We used a machine-learned model to estimate what the named method would give for every value below; these are not calculations or measurements. Some random noise has been added.

Here the bulk-to-interface segregation energy for Se at a site normally held by Si at the interface between Au and Si(111) (remark: an idealized interface) is given by ML-estimated r2SCAN as -1.7 eV.
As for the 1NN complex of N on a host lattice site with an extra vanadium atom between lattice sites in silicon, the pair binding energy (neutral charge states, negative if unbound) with ML-estimated HSE06 comes out at about 2.6 eV.
ML-estimated HSE06 | the first-neighbour pair formed by the Cd_Ga substitutional defect and the O interstitial in Ga2O3 (C2/m) | defect-pair binding energy (all species neutral, positive for attraction) | 0.1 eV
As for the 1NN complex of substitutional Zr on the Te site with an adsorbed Hf atom in monolayer MoTe2 (remark: all defects neutral), the pair binding energy with ML-estimated HSE06 comes out at about 0.6 eV.
When an interstitial Ti atom bound to the vacancy-dopant cluster P4V in Ge (Fd-3m) (remark: all defects neutral) is treated with ML-estimated HSE06, the interstitial-to-cluster binding energy is 3.0 eV.
